Compound, Theory, Remark, Result
melt-quenched amorphous Si0.45Mg0.45Al0.1O1.5, ML-r²SCAN, a learned potential made the glass, zero-frequency dielectric constant 7.04
amorphous Al93La7 oxide, ML-r2SCAN with HSE06's shift, a learned potential made the glass; this method failed a lab check, predicted optical band gap (Tauc) 6.25 eV